{"formula": "rhombohedral RbHoS2(0001)/cubic MgS(100) heterojunction", "xc": "ML-r²SCAN+rVV10 with HSE06 band edges", "remark": "4f levels left out", "valence offset (film less substrate) [eV]": 3.38}
{"formula": "cubic RbCaF3(100)/cubic InP(110) heterojunction", "xc": "ML-r²SCAN+rVV10 with HSE06 band edges", "valence offset (film less substrate) [eV]": -4.41}
{"formula": "cubic YN(100)/orthorhombic MgGeN2(100) heterojunction", "xc": "ML-r²SCAN+rVV10 with HSE06 band edges", "valence offset (film less substrate) [eV]": 1.21}
{"formula": "Pnma SrCaSi(100) on R-3c In5Cl9(01-12)", "xc": "ML-r²SCAN+rVV10 with HSE06 band edges", "valence offset (film less substrate) [eV]": 2.88}
{"formula": "cubic Mg2Sn(111)/tetragonal ZnSiAs2(100) heterojunction", "xc": "ML-r²SCAN+rVV10 with HSE06 band edges", "valence offset (film less substrate) [eV]": 0.72}
{"formula": "P63/mmc WS2(0001) on Pbca HfO2(010)", "xc": "ML-r²SCAN+rVV10 with HSE06 band edges", "valence offset (film less substrate) [eV]": 3.04}
{"formula": "cubic K2Te(110)/cubic CuBr(110) heterojunction", "xc": "ML-r²SCAN+rVV10 with HSE06 band edges", "valence offset (film less substrate) [eV]": -0.37}
{"formula": "cubic Xe(100)/cubic InP(110) heterojunction", "xc": "ML-r²SCAN+rVV10 with HSE06 band edges", "valence offset (film less substrate) [eV]": -2.87}
{"formula": "InSe(0001) (P63/mmc)/hexagonal K3Sb(10-11) heterojunction", "xc": "ML-r²SCAN+rVV10 with HSE06 band edges", "valence offset (film less substrate) [eV]": -1.15}
{"formula": "rhombohedral NaHF2(01-12)/cubic CaTe(100) heterojunction", "xc": "ML-r²SCAN+rVV10 with HSE06 band edges", "valence offset (film less substrate) [eV]": -6.63}
{"formula": "cubic C(110)/rhombohedral BaB2O4(11-20) heterojunction", "xc": "ML-r²SCAN+rVV10 with HSE06 band edges", "valence offset (film less substrate) [eV]": 1.71}
{"formula": "rhombohedral La2GeI2(0001)/hexagonal CdSe(11-20) heterojunction", "xc": "ML-r²SCAN+rVV10 with HSE06 band edges", "valence offset (film less substrate) [eV]": 0.79}
{"formula": "orthorhombic BaSiN2(010)/hexagonal GaN(0001)A heterojunction, fit 2", "xc": "ML-r²SCAN+rVV10 with HSE06 band edges", "valence offset (film less substrate) [eV]": 1.62}
{"formula": "cubic ErAuSn(110)/orthorhombic Zn2SnO4(001) [spinel (100)] heterojunction", "xc": "ML-r²SCAN+rVV10 with HSE06 band edges", "remark": "4f levels left out", "valence offset (film less substrate) [eV]": 2.99}
{"formula": "tetragonal CdSnAs2(101)/AgGaO2(11-20) (P63/mmc) heterojunction", "xc": "ML-r²SCAN+rVV10 with HSE06 band edges", "valence offset (film less substrate) [eV]": 1.44}
{"formula": "trigonal Ge2Sb2Te5(0001)/cubic Li2Se(111) heterojunction, fit 3", "xc": "ML-r²SCAN+rVV10 with HSE06 band edges", "valence offset (film less substrate) [eV]": 0.40}